Machine-learning estimates, not calculations

| formula | theory | remark | result |
|---|---|---|---|
| PbF2(111) with a NdSe(100) overlayer | ML-estimated r2SCAN+rVV10 | this method failed a lab check: work of separation | interface separation energy 1.1 J m-2 |
| SrH2(100) with an IrGe(001) overlayer | ML-estimated r2SCAN+rVV10 | this method failed a lab check: work of separation | interface separation energy 1.47 J m-2 |
| Pnma YF3(010) on Pm-3m SrTiO3(110) | ML-estimated r2SCAN+rVV10 | - | interface separation energy 1.43 J m-2 |
| ferroelectric orthorhombic HfO2(100) with a PdCoO2(0001) overlayer | ML-estimated r2SCAN+rVV10 | this method failed a lab check: work of separation | interface separation energy 2.24 J m-2 |
| Ti2O(10-10) with an Ac(110) overlayer | ML-estimated r2SCAN+rVV10 | - | interface separation energy 2.47 J m-2 |
| Al(110) with a NbSi2(10-10) overlayer | ML-estimated r2SCAN+rVV10 | - | interface separation energy 3.39 J m-2 |
| P4/mbm RbAlF4(111) on R-3m BaGeF6(10-10) | ML-estimated r2SCAN+rVV10 | - | interface separation energy 0.42 J m-2 |
| CdCl2(0001) with a TeO2(110) overlayer | ML-estimated r2SCAN+rVV10 | - | interface separation energy 0.2 J m-2 |
| NdPt2(100) with a Nb(100) overlayer | ML-estimated r2SCAN+rVV10 | - | interface separation energy 3.86 J m-2 |
| PrOCl(001) with a CdGeAs2(100) overlayer | ML-estimated r2SCAN+rVV10 | - | interface separation energy 0.4 J m-2 |
| Ir(111) on ZrO2(100) (polar orthorhombic hafnia structure) | ML-estimated r2SCAN+rVV10 | this method failed a lab check: a work of adhesion's change between two substrates | work of interfacial separation per unit area 1.42 J m-2 |
| PtSb(10-10) with a HfTe3(001) overlayer | ML-estimated r2SCAN+rVV10 | - | interface separation energy 0.39 J m-2 |
| CaMg2Sb2(0001) with a Sb2Se3(100) overlayer | ML-estimated r2SCAN+rVV10 | - | interface separation energy 0.39 J m-2 |
| RbNdO2(10-14) with a PbTe(110) overlayer | ML-estimated r2SCAN+rVV10 | - | interface separation energy 0.52 J m-2 |
| Pb(111) bonded to LaB6(111) (calcium hexaboride type) | ML-estimated r2SCAN+rVV10 | this method has passed no lab check, and failed one on pairs that react | work of interfacial separation per unit area 0.81 J m-2 |
| RbCaF3(100) with a TaC(100) overlayer | ML-estimated r2SCAN+rVV10 | this method failed a lab check: work of separation | interface separation energy 1.1 J m-2 |